About these data: all values are estimated by a machine-learned model of the named method and are neither calculated nor measured. Some random noise has been added.

Density functional theory with surrogate HSE06 puts the binding energy for a complex of the Ga-on-Ge substitution and an extra Al atom between lattice sites at nearest-neighbour separation in Ge (remark: all defects neutral) at 1.53 eV.
For a pair of adjacent defects in SiGe, ordered as zinc blende (the real alloy is random) comprising one La atom in place of a host Si atom and Au occupying one Si site, we find the surrogate HSE06 association energy (energy released on pairing, with all species neutral) to be about 1.0 eV.
Applied to the complex formed when an extra O atom between lattice sites joins a monovacancy with four Se substituted in its first shell in Si (Fd-3m), surrogate HSE06 gives the interstitial trapping energy (energy before capture minus energy after, neutral charge states throughout) as about 1.0 eV.
Estimated neutral-pair binding energy for Pt at an interstitial site adjacent to substitutional Fe in silicon (surrogate HSE06): about 1.64 eV.
Note on the defect in germanium made by adding Ti at an interstitial site to the vacancy-dopant cluster BeV: interstitial detachment energy (cost of moving the added interstitial far from the cluster, all species neutral) with surrogate HSE06 is about 2.8 eV.
If surrogate HSE06 is used for the vacancy-centred Ga4V cluster in Ge after capturing B at an interstitial site, the resulting interstitial detachment energy (cost of moving the added interstitial far from the cluster, all species neutral) is 5.0 eV.
Surrogate HSE06 complex binding energy (sum of the two neutral formation energies minus that of the neutral pair) for the first-neighbour pair formed by Al at an interstitial site and H on the Ge sublattice in SiGe (F-43m): 4.1 eV.
Here the incremental binding energy (separate cluster and interstitial minus the combined complex, all neutral) for interstitial Li held at a vacancy whose nearest neighbours include one Mg in Ge (Fd-3m) is given by surrogate HSE06 as 1.49 eV.
For the pair binding strength (energy by which the neutral pair lies below its separate neutral constituents) of Se occupying one Si site and one Ta atom in an interstitial position on neighbouring sites in SiGe (F-43m), surrogate HSE06 yields 0.8 eV.
The surrogate HSE06 interstitial trapping energy (energy before capture minus energy after, neutral charge states throughout) for a vacancy with three P on neighbouring lattice sites in Ge after capturing the Au_i defect is about 4.3 eV.
The predicted stepwise interstitial binding energy for the complex formed when the Al interstitial joins a single Be4V defect in germanium (remark: all defects neutral), using surrogate HSE06, is 3.02 eV.
For a pair of adjacent defects in SiGe, ordered as zinc blende (the real alloy is random) comprising the W_i defect and a single Ge vacancy, the binding energy (drop in energy from two distant neutral defects to one neutral pair) expected from surrogate HSE06 is about 2.3 eV.
Applied to a single Sc atom replacing Si in the first coordination shell of the Ag_i defect in SiGe, ordered as zinc blende (the real alloy is random), surrogate HSE06 gives the neutral binding energy (referenced to the two isolated neutral defects, positive if pairing is favoured) as 1.6 eV.
Note on a single Cr interstitial with one Zr atom in place of a host Si atom as its nearest neighbour in SiGe, ordered as zinc blende (the real alloy is random): binding energy (energy released when two neutral defects form a neutral pair) with surrogate HSE06 is about 1.2 eV.
The surrogate HSE06 prediction for the defect-pair binding energy (all species neutral, positive for attraction) of the V_Ge defect with an extra Zn atom between lattice sites as its nearest neighbour in SiGe, ordered as zinc blende (the real alloy is random) is 4.0 eV.
The surrogate HSE06 value of the interstitial detachment energy (cost of moving the added interstitial far from the cluster, all species neutral) for the Mo_i defect added to the vacancy-centred C3V cluster in germanium is 5.0 eV.
